Surrogate-model predictions

Formula	Space group	Case	Theory	Remark	Result
β-Ga2O3	C2/m	aluminum replacing a gallium atom next to a Mo_Ga substitution	surrogate HSE06	-	pair binding energy for a Fermi level at mid-gap -0.02 eV
wurtzite BeO	-	As substituting for O as a nearest neighbour of one Sc atom in place of a host Be atom	surrogate HSE06	-	binding energy (positive if they attract) (As_O(-1) + Sc_Be(+1) → As_O–Sc_Be(0)) 1.45 eV
wurtzite GaN	-	single Cd atom replacing Ga and substitutional Hf on the Ga site on neighbouring sites	ML-predicted HSE06	shallow levels aren't counted	position of the +1/0 level above the VBM 0.07 eV
2H-WS2	P63/mmc	Be_W-Mg_W pair	surrogate HSE06	shallow levels aren't counted	thermodynamic -2/-3 level above the valence band 1.1 eV
tetragonal SrTiO3	I4/mcm	Ga_Ti-Cu_i pair	ML-HSE06	shallow levels aren't counted	transition level above valence band (+2/+1) 0.53 eV
cubic ZnS	-	1NN complex of a single Cl atom replacing S with the Cl-on-S substitution	ML-estimated HSE06	shallow levels aren't counted	energy of the +2/0 transition above the valence band top 3.22 eV
rutile SnO2	-	complex of N in place of one O atom and a Ni_i interstitial	estimated HSE06	shallow levels aren't counted	transition level below conduction band (+2/+1) 1.63 eV
Sc2O3	-	diffusing S interstitials carrying total charge +2, bixbyite	ML-predicted r2SCAN	-	migration enthalpy 1.57 eV
SiGe, ordered as zinc blende (the real alloy is random)	-	Pt_Si-Pt_Si pair	ML-estimated HSE06	shallow levels aren't counted	transition level above valence band (+1/0) 0.12 eV
diamond-cubic Ge	Fd-3m	one Be atom in an interstitial position with C substituting for Ge as its nearest neighbour	ML-estimated HSE06	-	binding energy for C_Ge(0) + Be_i(0) → C_Ge–Be_i(0) 0.95 eV
monoclinic ZrO2	-	nearest-neighbour pair of the Se_O substitutional defect and the Ni interstitial	ML-predicted HSE06	-	stabilization energy of the pair in Se_O(0) + Ni_i(-1) → Se_O–Ni_i(-1) 0.58 eV
tetragonal SnO	-	one B atom in place of a host Sn atom paired with Cl at an interstitial site at nearest-neighbour distance	ML-predicted HSE06	-	binding energy of the complex formed via B_Sn(-1) + Cl_i(+1) → B_Sn–Cl_i(0) 1.26 eV